tetragonal Ca3LaPd4Pt4 (space group I4mm) | ML-r2SCAN meta-GGA | interband ε_2 at 2 eV: 18
tetragonal Nb4NiGa (space group P4/mcc) | ML-r2SCAN meta-GGA | interband ε_2 at 2 eV: 28
monoclinic La6N3P2Te (space group C2/m) | ML-r2SCAN meta-GGA | interband ε_2 at 2 eV: 4.3
tetragonal Ni5B3 (space group I4/mcm) | ML-r2SCAN meta-GGA | interband ε_2 at 2 eV: 18
cubic Cr3RhN (space group Pm-3m) | ML-r2SCAN meta-GGA | interband ε_2 at 2 eV: 23
orthorhombic MgMnPd (space group Cmcm) | ML-r2SCAN meta-GGA | interband ε_2 at 2 eV: 16
Mg2Ni9Al (space group P4/mmm) | ML-r2SCAN meta-GGA | interband ε_2 at 2 eV: 21
cubic La5Fe2Ag2 (space group F-43m) | ML-r2SCAN meta-GGA | interband ε_2 at 2 eV: 20
orthorhombic La2Cu2Al (space group Cmmm) | ML-r2SCAN meta-GGA | interband ε_2 at 2 eV: 18
Sc4MgAu5 (space group P4/mmm) | ML-r2SCAN meta-GGA | interband ε_2 at 2 eV: 8
Na2La7YGa4Pt6 (space group Pm) | ML-r2SCAN meta-GGA | interband ε_2 at 2 eV: 16
rhombohedral LaMgRh4Ge2 (space group R-3m) | ML-r2SCAN meta-GGA | interband ε_2 at 2 eV: 19